ML estimates for materials that may not exist (not calculations).

With ML-r2SCAN+rVV10 with HSE06 band edges, we obtain for ML bismuth oxyiodide in contact with tantalum(110) (remark: this method failed a lab check) a Schottky barrier height for electrons of -0.63 eV.
Calculations on ML titanium trisulfide in contact with zirconium silicon sulfide with ML-r2SCAN+rVV10 with HSE06 band edges (remark: this method failed a lab check) yield a Schottky barrier height for electrons of 0.33 eV.
Calculations on ML bismuth selenide in contact with iridium oxide (110) with ML-r2SCAN+rVV10 with HSE06 band edges (remark: this method failed a lab check) yield a Schottky barrier height for electrons of -0.23 eV.
Calculations on ML hafnium diselenide in contact with indium(001) with ML-r2SCAN+rVV10 with HSE06 band edges (remark: this method failed a lab check) yield a Schottky barrier height for electrons of 0.21 eV.
With ML-r2SCAN+rVV10 with HSE06 band edges, we obtain for ML bismuth selenide in contact with copper(110) (remark: this method failed a lab check) a Schottky barrier height for electrons of -0.81 eV.
Calculations on ML zirconium nitride chloride in contact with nickel ditelluride with ML-r2SCAN+rVV10 with HSE06 band edges (remark: this method failed a lab check) yield a Schottky barrier height for electrons of 0.25 eV.
Calculations on ML zirconium nitride chloride in contact with PtTe with ML-r2SCAN+rVV10 with HSE06 band edges (remark: this method failed a lab check) yield a Schottky barrier height for electrons of 0.29 eV.
With ML-r2SCAN+rVV10 with HSE06 band edges, we obtain for monolayer PdSe2 on Sc(10-10) (remark: this method failed a lab check) a Schottky barrier height for electrons of 1.19 eV.
Calculations on ML lead iodide in contact with magnesium(10-10) with ML-r2SCAN+rVV10 with HSE06 band edges (remark: this method failed a lab check) yield a Schottky barrier height for electrons of -0.40 eV.
With ML-r2SCAN+rVV10 with HSE06 band edges, we obtain for ML platinum disulfide in contact with gold(100) (remark: this method failed a lab check) a Schottky barrier height for electrons of 0.91 eV.
Calculations on monolayer ZrS2 on Ta2Se with ML-r2SCAN+rVV10 with HSE06 band edges (remark: this method failed a lab check) yield a Schottky barrier height for electrons of 0.26 eV.
With ML-r2SCAN+rVV10 with HSE06 band edges, we obtain for ML α-In2Se3 (tetrahedral indium down) in contact with lead(100) (remark: this method failed a lab check) a Schottky barrier height for electrons of 0.16 eV.